Sc24K7VO48 in P1 | ML-r2SCAN+U | elastic modulus: 135 GPa